Output of a DFT surrogate for real and hypothetical materials

We ran ML-DFT (r2SCAN) on YNiMg [Pnma] and found that its B_0 is 70 GPa.
When Ba₃Pd₇Ag₂ [R-3m] is calculated with ML-DFT (r2SCAN), the B_0 is 85 GPa.
We ran ML-DFT (r2SCAN) on NaInO₂ [Pbca] and found that its B_0 is 91 GPa.
When ScRhPtAl4 [P4/mmm] is calculated with ML-DFT (r2SCAN), the B_0 is 136 GPa.
We ran ML-r2SCAN+rVV10 on Gd₂MnO₅ [P2₁] and found that its B_0 is 159 GPa.
When Mn₆Os₆InGa₁₆ [Fm-3m] is calculated with ML-DFT (r2SCAN), the B_0 is 144 GPa.
We ran ML-DFT (r2SCAN) on HfIrAu [P-62c] and found that its B_0 is 199 GPa.
When MnCuB₂ [Pmc2₁] is calculated with ML-DFT (r2SCAN), the B_0 is 197 GPa.
We ran ML-DFT (PBEsol) on Zr₉Be₈PbGe₈Bi [P3m1] and found that its B_0 is 115 GPa.
When Bi₂AgO [R-3m] is calculated with ML-r2SCAN+rVV10, the B_0 is 79 GPa.
We ran ML-DFT (r2SCAN) on LaMn₄B₄ [P2/c] and found that its B_0 is 131 GPa.
We ran ML-DFT (r2SCAN) on RbPO₂NH [R-3] and found that its B_0 is 31.1 GPa.
When RbMg₇Bi₄As [Cmc2₁] is calculated with ML-DFT (r2SCAN), the B_0 is 31.8 GPa.
We ran ML-r2SCAN+U on MgNiP2O7 [P21/c] and found that its B_0 is 107 GPa.
We ran ML-r2SCAN+rVV10 on C₁₃H₁₈N₄O₂ [P-1] and found that its B_0 is 13.6 GPa.
We ran ML-DFT (r2SCAN) on Hf₃ON [R3c] and found that its B_0 is 212 GPa.